Estimates, from a fitted model

Columns: ML-estimated polycrystalline Poisson's ratio; ML-estimated melting temperature [kelvin]; ML-estimated shear modulus [GPa]; ML-estimated Debye θ [K]
LaAl0.9Ni4.1 = 0.31 1529 55 368
cubic MgTi(NiBi)2 [F-43m, cubic] = 0.28 1193 46 276
ZrTiSiO = 0.24 2152 100 546
cubic Hf3Ti2C2O3 [Fm-3m, cubic] = 0.26 2614 120 465
Ta0.9Ti0.1C0.98 = 0.22 3757 220 613
Ir3Pd = 0.28 2173 160 381
CoPb3 = 0.34 722 19 137
Yb4Si = 0.22 1099 18 160
Mn6Ge5In = 0.24 1246 62 385
Al2Ge2S5 = 0.24 998 21 297